Estimates, from a fitted model

For each compound: ML-estimated volume per atom V₀ [Å³]; ML-estimated enthalpy of formation [eV per atom]; ML-estimated bulk modulus B [gigapascals]; ML-estimated total thermal conductivity [W/(m K)]
intermetallic NdNiIn$_{2}$: 22, -0.54, 78, 16.0
KSnTeO$_{4}$F: 16.3, -1.88, 38, 1.57
titanium nickel aluminum antimonide (Ti$_{2}$Ni$_{2}$AlSb): 16.2, -0.65, 130, 6.9
zinc cadmium titanium nitride (Zn$_{0.3}$Cd$_{0.7}$TiN$_{2}$): 12.4, -0.87, 170, 4.68
K$_{8}$Zn$_{2}$S$_{3}$N$_{2}$O$_{12}$: 16.0, -1.77, 37, 0.93
orthorhombic ZnHClO$_{4}$ [Pbcm, No. 57]: 12.0, -0.73, 33, 1.24
molybdenum silicide (Mo$_{3}$Si$_{4}$): 13.8, -0.44, 210, 29.5
As$_{3}$PH$_{11}$AuC$_{6}$F$_{2}$: 12.4, -0.10, 12, 1.62